Rough figures, taken from calculations and perturbed at random

| formula | symmetry | case | method | remark | result |
|---|---|---|---|---|---|
| La2O3 | - | interstitial Be atom with charge +2, hexagonal | approximate r2SCAN | The lowest form's or the saddle's largest moves, in the smaller cell and then in HSE06, add up to over 0.8 Å, so HSE06's value is less sure | long-range migration barrier (within the (0 0 1) plane) 1.14 eV |
| YF3 | - | Pd interstitial in the 0 charge state, orthorhombic | approximate HSE06 | - | activation energy for migration (along [0 1 0]) 0.59 eV |
| InP | - | Sn interstitial [+2], zinc-blende | approximate HSE06 | - | migration barrier (in all three dimensions) 1.08 eV |
| HfZrO4 | - | +3 state of interstitially diffusing Cr, ordered ferroelectric, unpaired electrons: 3 | approximate HSE06 | - | rate-limiting migration barrier (along [1 0 0]) 3.65 eV |
| germanium | - | diffusing Si interstitials carrying total charge 0 | approximate HSE06 | - | migration barrier (in all three dimensions) 0.51 eV |
| Al2O3 | C2/m | -1 state of the interstitial Br atom, θ-phase | approximate r2SCAN | In r2SCAN a form with the displaced host atom further from the guest, or the host further rearranged, lies up to 0.5 eV below the lowest compact form | kinetic barrier to long-range diffusion (along [0 1 0]) 0.87 eV |
| 3C-SiC | - | Ni interstitial, q = 0 | approximate r2SCAN | - | long-range migration barrier (in all three dimensions) 2.67 eV |
| fcc Cu | - | substitutional Zr on the Cu sublattice diffusing with a Cu vacancy | approximate r2SCAN | - | migration energy (in all three dimensions) 1.2 eV |
| ZnS | F-43m | Ta migration by the interstitial mechanism, zinc-blende, charge +4, unpaired electrons: 1 | approximate r2SCAN | In r2SCAN a form with the displaced host atom further from the guest, or the host further rearranged, lies up to 0.2 eV below the lowest compact form | migration barrier (in all three dimensions) 0.91 eV |
| InGaAs2 | - | Sb_int [+1], ordered zinc-blende | approximate HSE06 | The search reached its limit of time before it had tried every likely hop, so a lower path is likelier than usual | hopping barrier for long-range diffusion (along [1 0 0]) 1.37 eV |
| Ga2O3 | - | Ti interstitial, q = +4, β-phase | approximate r2SCAN | - | diffusion barrier (along [0 0 1]) 0.44 eV |